# Properties predicted by machine learning for real and hypothetical materials (not calculations)

ML-r2SCAN with HSE06 band edges predicts that a ScRh3 contact on CdSe(0001) (remark: this method failed a lab check) has an E_c − E_F at the interface of -0.46 eV.
ML-r2SCAN with HSE06 band edges predicts that a ZrRu2 contact on 3C-SiC(110) (remark: this method failed a lab check) has an E_c − E_F at the interface of 0.52 eV.
ML-r2SCAN with HSE06 band edges gives a Sc5Si3 contact on diamond(110) (remark: this method failed a lab check) an E_c − E_F at the interface of 4.27 eV.
ML-r2SCAN with HSE06 band edges predicts that a Mg contact on GaN(0001) (remark: this method failed a lab check) has an E_c − E_F at the interface of 0.75 eV.
ML-r2SCAN with HSE06 band edges gives MgCu2 on InP(110) (remark: this method failed a lab check) an E_c − E_F at the interface of 0.22 eV.
ML-r2SCAN with HSE06 band edges predicts that V3Sn on InGaP2(001) (remark: this method failed a lab check) has an E_c − E_F at the interface of 0.84 eV.
ML-r2SCAN with HSE06 band edges predicts that a Ti3SiC2 contact on O-terminated diamond(100) (remark: this method failed a lab check) has an E_c − E_F at the interface of 3.66 eV.
ML-r2SCAN with HSE06 band edges predicts that HfGe2 on GaAs(001) (remark: this method failed a lab check) has an E_c − E_F at the interface of 0.64 eV.
ML-r2SCAN with HSE06 band edges predicts that a SnP3 contact on Ga2AsP(001) (remark: this method failed a lab check) has an E_c − E_F at the interface of 0.99 eV.
ML-r2SCAN with HSE06 band edges predicts that a Ti2Pd contact on CdTe(001) (remark: this method failed a lab check) has an E_c − E_F at the interface of 0.33 eV.
ML-r2SCAN with HSE06 band edges gives a Rh2Si contact on Cd2SeTe(001) (remark: this method failed a lab check) an E_c − E_F at the interface of 0.17 eV.
ML-r2SCAN with HSE06 band edges predicts that a TiS contact on 4H-SiC(0001) (remark: this method failed a lab check) has an E_c − E_F at the interface of 0.63 eV.
ML-r2SCAN with HSE06 band edges predicts that an IrGa contact on diamond(110) (remark: this method failed a lab check) has an E_c − E_F at the interface of 4.38 eV.
ML-r2SCAN with HSE06 band edges gives Hf3Rh5 on InP(001) (remark: this method failed a lab check) an E_c − E_F at the interface of 0.36 eV.
ML-r2SCAN with HSE06 band edges predicts that an Au3Cu contact on Ge(100) (remark: this method failed a lab check) has an E_c − E_F at the interface of 0.64 eV.
ML-r2SCAN with HSE06 band edges predicts that a TiRu contact on O-terminated diamond(111) (remark: this method failed a lab check) has an E_c − E_F at the interface of 3.62 eV.
ML-r2SCAN with HSE06 band edges gives a Sc2Pt contact on AlGaN2(10-10) (remark: this method failed a lab check) an E_c − E_F at the interface of 1.69 eV.
ML-r2SCAN with HSE06 band edges predicts that an Y3Au2 contact on diamond(100) (remark: this method failed a lab check) has an E_c − E_F at the interface of 4.36 eV.
ML-r2SCAN with HSE06 band edges gives a CaMg2 contact on AlGaN2(000-1) (remark: this method failed a lab check) an E_c − E_F at the interface of 1.80 eV.
ML-r2SCAN with HSE06 band edges predicts that a NiP contact on ZnTe(110) (remark: this method failed a lab check) has an E_c − E_F at the interface of 1.20 eV.
ML-r2SCAN with HSE06 band edges gives Pt3In on InAlP2(001) (remark: this method failed a lab check) an E_c − E_F at the interface of 1.20 eV.
ML-r2SCAN with HSE06 band edges gives a Nb3Te4 contact on Cd2SeTe(001) (remark: this method failed a lab check) an E_c − E_F at the interface of 0.18 eV.
ML-r2SCAN with HSE06 band edges gives Gd3Si5 on InGaP2(110) (remark: this method failed a lab check; 4f levels left out) an E_c − E_F at the interface of 0.71 eV.
ML-r2SCAN with HSE06 band edges gives a Lu5Si3 contact on Ge(100) (remark: this method failed a lab check) an E_c − E_F at the interface of 0.27 eV.
ML-r2SCAN with HSE06 band edges predicts that RhSn2 on Si(001), with segregated Ga (remark: this method failed a lab check) has an E_c − E_F at the interface of 0.66 eV.
ML-r2SCAN with HSE06 band edges predicts that a TiS contact on CdS(10-10) (remark: this method failed a lab check) has an E_c − E_F at the interface of 0.14 eV.
ML-r2SCAN with HSE06 band edges gives V5Si3 on H-terminated diamond(110) (remark: this method failed a lab check) an E_c − E_F at the interface of 4.91 eV.
ML-r2SCAN with HSE06 band edges predicts that a TiCu2Al contact on InAlP2(001) (remark: this method failed a lab check) has an E_c − E_F at the interface of 0.91 eV.
ML-r2SCAN with HSE06 band edges gives an YCu5 contact on Si(100), with Ge segregation (remark: this method failed a lab check) an E_c − E_F at the interface of 0.24 eV.
ML-r2SCAN with HSE06 band edges predicts that a NiAl contact on CdS(10-10) (remark: this method failed a lab check) has an E_c − E_F at the interface of 0.21 eV.
ML-r2SCAN with HSE06 band edges gives TaSn2 on N-terminated diamond(001) (remark: this method failed a lab check) an E_c − E_F at the interface of 3.37 eV.
ML-r2SCAN with HSE06 band edges predicts that Zr2Ag on AlGaN2(0001) (remark: this method failed a lab check) has an E_c − E_F at the interface of 1.49 eV.